Task: estimate the ML-r2SCAN+rVV10 result for monolayer InSe on ZrC(100).
Answer: unrelaxed separation energy per unit area 0.48 J/m^2

Q: What does ML-r2SCAN+rVV10 give for the TiSe₂/1L BiOI junction?
A: The unrelaxed separation energy per unit area is 0.24 J/m^2.

Task: estimate the ML-r2SCAN+rVV10 result for the In(101)/1L GaTe junction.
Answer: unrelaxed separation energy per unit area 0.34 J/m^2

Task: estimate the ML-r2SCAN+rVV10 result for the Pt(111)/1L MoS₂ junction.
Answer: unrelaxed separation energy per unit area 1.22 J/m^2

Q: What does ML-r2SCAN+rVV10 give for monolayer MoTe2 on Td-WTe2?
A: The unrelaxed separation energy per unit area is 0.29 J/m^2.

Q: What does ML-r2SCAN+rVV10 give for the Zn(0001)/1L SnS junction?
A: The unrelaxed separation energy per unit area is 0.54 J/m^2.

Task: estimate the ML-r2SCAN+rVV10 result for monolayer Bi2Te3 on Bi(0001).
Answer: unrelaxed separation energy per unit area 0.34 J/m^2

Task: estimate the ML-r2SCAN+rVV10 result for the TiN(110)/1L WSi₂N₄ junction.
Answer: unrelaxed separation energy per unit area 0.68 J/m^2

Q: What does ML-r2SCAN+rVV10 give for the Ti₂CCl₂/1L PtS₂ junction?
A: The unrelaxed separation energy per unit area is 0.24 J/m^2.

Task: estimate the ML-r2SCAN+rVV10 result for the NbS₂/1L MoSSe (Se side down) junction.
Answer: unrelaxed separation energy per unit area 0.36 J/m^2

Task: estimate the ML-r2SCAN+rVV10 result for the TaS₂/1L BiOCl junction.
Answer: unrelaxed separation energy per unit area 0.23 J/m^2

Task: estimate the ML-r2SCAN+rVV10 result for the NiTe₂/1L phosphorene junction.
Answer: unrelaxed separation energy per unit area 0.34 J/m^2

Q: What does ML-r2SCAN+rVV10 give for monolayer h-BN on Ti(11-20)?
A: The unrelaxed separation energy per unit area is 1.41 J/m^2.

Q: What does ML-r2SCAN+rVV10 give for the Sb(01-12)/1L phosphorene junction?
A: The unrelaxed separation energy per unit area is 0.40 J/m^2.

Q: What does ML-r2SCAN+rVV10 give for the CoSi₂(110)/1L MoSe₂ junction?
A: The unrelaxed separation energy per unit area is 0.66 J/m^2.

Q: What does ML-r2SCAN+rVV10 give for the In(001)/1L PdSe₂ junction?
A: The unrelaxed separation energy per unit area is 0.68 J/m^2.